Ba2GaO3 (Pc), Ba on Ga's site by ML-r2SCAN with HSE06 band edges (remark: further charges may be stable) → trap level E_t − E_v (+1/0) 0.8 eV
Bi3SbTe6 (R-3m), F at the Te position (F_{Te}) by ML-r2SCAN+rVV10 with HSE06 band edges (remark: further charges may be stable) → trap level E_t − E_v (+1/0) 0.6 eV
Ag2In2O3S (C2), Sr at the Ag position (Sr_{Ag}) by ML-hybrid DFT (HSE06) (remark: further charges may be stable) → trap level E_t − E_v (+1/0) 0.9 eV
tetragonal Nd2CuO4 (I4/mmm, tetragonal), neodymium-on-copper antisite by ML-DD-RSH-CAM (remark: further charges may be stable; 4f levels left out) → trap level E_t − E_v (+1/0) 2.6 eV
Zr2TeS6 (C2/m), interstitial Zr (Zr_{i}) by ML-r2SCAN+rVV10 with HSE06 band edges (remark: further charges may be stable) → trap level E_t − E_v (+1/0) 1.6 eV
Ga4GeO8 (C2/m), F at the O position (F_{O}) by ML-hybrid DFT (HSE06) (remark: further charges may be stable) → trap level E_t − E_v (+1/0) 4.2 eV
NaBaAlWO6 (F-43m), O vacancy (V_{O}) by ML-DD-RSH-CAM (remark: further charges may be stable) → trap level E_t − E_v (+1/0) 4.7 eV
Ba3As14 (P21/c), Ge on As's site by ML-r2SCAN+rVV10 with HSE06 band edges (remark: further charges may be stable) → trap level E_t − E_v (+1/0) 0.3 eV